Values estimated by a neural network for materials that may not exist (not simulated directly).

With ML-r2SCAN+rVV10 with HSE06 band edges, we obtain for Cmcm SnSe(010) on R-3 CaPtF6(01-12) a valence band offset E$_{v}$(SnSe) − E$_{v}$(CaPtF$_{6}$) of 3.79 eV.

With ML-r2SCAN, we obtain for Ge1 Mn5 Sc6 in Cmmm a ΔE$_{f}$ of -0.18 eV/atom.

With ML-r2SCAN, we obtain for a (130)-oriented surface of K1 La1 Se3 in Cmc2$_{1}$ an ionization potential of 4.43 eV.

Calculations on the InP$_{0.875}$As$_{0.125}$–MgTe$_{0.5}$Se$_{0.5}$ heterointerface (substrate: Zn$_{0.25}$Cd$_{0.75}$Se(001)) with ML-HSE06+SOC (remark: this method failed a lab check) yield a conduction band offset E$_{c}$(MgSe$_{0.5}$Te$_{0.5}$) − E$_{c}$(InAs$_{0.125}$P$_{0.875}$) of 1.11 eV.

With ML-r2SCAN, we obtain for the (109) surface of Zr5W4 in I4/mmm a work function φ of 4.22 eV.

Calculations on the In–Zr antisite pair in In8 Te4 W3 Zr6 in I4/mmm (charge: 0) with ML-r2SCAN yield a swap energy ΔE$_{swap}$ for two nearby atoms of 1.77 eV.

With ML-r2SCAN with HSE06 band edges, we obtain for antisite Co on the Ir sublattice (Co$_{Ir}$) in Co1 Ir3 K4 S8 in R$\bar{3}$m (remark: further charges may be stable) a (+1/0) CTL above the VBM of 0.45 eV.

Calculations on monolayer phosphorene on CoSi2(111) with ML-r2SCAN+rVV10 yield an unrelaxed work of separation W$_{sep}$ of 1.28 J/m².